# Surrogate-model predictions for materials that may not exist (not first-principles results)

compound	symmetry	system	theory	remark	result
amorphous B48Y38Si14 oxynitride with 27% N	-	-	ML-r2SCAN+rVV10	a learned potential made the glass	mass per unit volume 3.7 g cm⁻³
(001)-oriented orthorhombic V$_{12}$PdGe$_3$ surface	Pmmm, no. 47	-	ML-r2SCAN meta-GGA	-	workfunction 4.1 eV
(01-2)-oriented triclinic La$_7$Ta$_8$YO$_8$N$_{16}$ surface	P1, no. 1	-	ML-r2SCAN meta-GGA	-	surface energy 1.5 J/m^2
rhombohedral Bi$_6$WO$_{12}$	R-3, no. 148	-	ML-r2SCAN meta-GGA	-	effective mass of electrons 1.2 m_e
tetragonal Ni$_{12}$AlB$_3$	P4/mmm, no. 123	-	ML-r2SCAN meta-GGA	-	plasma energy 2.7 eV
monoclinic Co$_4$PdGa$_2$Nb$_3$	C2, no. 5	-	ML-r2SCAN meta-GGA	-	shear modulus 78 GPa
orthorhombic Nb$_4$Si$_3$Sb$_5$Ir$_5$Os$_2$	Pbcn, no. 60	osmium–silicon anti-site defect pair, charge: 0	ML-r2SCAN meta-GGA	-	energy required to interchange two atoms on nearby lattice sites 2.5 eV
ruthenium aluminide (110)–1L hafnium diselenide interface	-	-	ML-r2SCAN+rVV10 with HSE06 band edges	this method failed a lab check	barrier height Φ$_{Bn}$ 0.3 eV